Estimates, from a fitted model

# ML-estimated melting point [K]
sodium iron tin selenide Na<sub>2</sub>FeSnSe<sub>4</sub>, 940
NaCu intermetallic, 605
BaEu<sub>3</sub>BF<sub>11</sub>, 1198
Nd3P5, 1816
Sr4Ti3Br2O15, 1454
HfC<sub>0.9216</sub>N<sub>0.0384</sub>, 4044
TlYTe2, 1486
potassium cesium chloride K<sub>0.28</sub>Cs<sub>0.72</sub>Cl, 893
SiAlAs<sub>2</sub>, 1256
Cd2BiAsO6 [Cmc21], 1237
Ti<sub>0.8</sub>Mn<sub>2.2</sub> intermetallic, 1574
Cu<sub>0.68</sub>Ag<sub>0.3</sub>SbTe<sub>2</sub>, 740
iridium tetrafluoride, 594
silver molybdenum chloride Ag<sub>2</sub>MoCl<sub>6</sub>, 717
MnOs2Si2, 1914
Ru<sub>4</sub>Al<sub>13</sub> intermetallic, 1629